Calculated results with some random noise added

Within approximate HSE06, Cd on Ga's site next to P on N's site in wurtzite GaN (remark: Cd_Ga–P_N can rearrange into a lower defect) is found to have a binding energy associated with Cd_Ga(-1) + P_N(0) → Cd_Ga–P_N(-1) of -0.53 eV.